Estimated by a model fitted to DFT

P21212 Pd7Se4(100) on Cmcm Y3Ge4(001); ML-estimated r2SCAN+rVV10; work of separation per unit area: 2.93 J/m2
film of hexagonal YCu5(0001) on rhombohedral La4Ti3O12(0001); ML-estimated r2SCAN+rVV10 (remark: this method failed a lab check: work of separation); work of separation per unit area: 1.28 J/m2
film of β-Mn-type Mo3Al2C(100) on tetragonal HgCdTe2(001) [zincblende (100)]; ML-estimated r2SCAN+rVV10 (remark: this method failed a lab check: work of separation); work of separation per unit area: 1.75 J/m2
film of orthorhombic FeB(110) on body-centered tetragonal In(110); ML-estimated r2SCAN+rVV10; work of separation per unit area: 1.61 J/m2
film of orthorhombic BaZnF4(010) on half-Heusler NdPdBi(110); ML-estimated r2SCAN+rVV10; work of separation per unit area: 0.77 J/m2
F-43m AlP(110) on P-3m1 Ho2O2Se(01-11); ML-estimated r2SCAN+rVV10; work of separation per unit area: 0.99 J/m2
film of tetragonal Mo5Ge3(100) on hexagonal MoC(11-20); ML-estimated r2SCAN+rVV10; work of separation per unit area: 2.83 J/m2
film of tetragonal Ni2B(110) on ferroelectric orthorhombic ZrO2(100); ML-estimated r2SCAN+rVV10 (remark: this method failed a lab check: work of separation); work of separation per unit area: 1.78 J/m2
film of fcc Al(111) on orthorhombic LiC(101); ML-estimated r2SCAN+rVV10 (remark: this method failed a lab check: work of separation); work of separation per unit area: 0.41 J/m2
film of hexagonal Zr(10-11) on tetragonal TiH2(112); ML-estimated r2SCAN+rVV10; work of separation per unit area: 2.75 J/m2
film of orthorhombic TiSi(001) on trigonal TiTe2(0001); ML-estimated r2SCAN+rVV10; work of separation per unit area: 1.14 J/m2
film of matlockite-type PbBrF(001) on cubic BaSe(100); ML-estimated r2SCAN+rVV10; work of separation per unit area: 0.27 J/m2
film of trigonal Si3N4(10-10) on cubic GaN(110); ML-estimated r2SCAN+rVV10; work of separation per unit area: 2.52 J/m2
film of C15 YPt2(110) on chalcopyrite AgInTe2(110); ML-estimated r2SCAN+rVV10 (remark: this method failed a lab check: work of separation); work of separation per unit area: 1.96 J/m2
film of hexagonal Zr5Si3(10-10) on orthorhombic Ca3SiO(001); ML-estimated r2SCAN+rVV10 (remark: this method failed a lab check: work of separation); work of separation per unit area: 1.26 J/m2
film of bcc Mo(110) on cubic CoGa(111); ML-estimated r2SCAN+rVV10; work of separation per unit area: 4.78 J/m2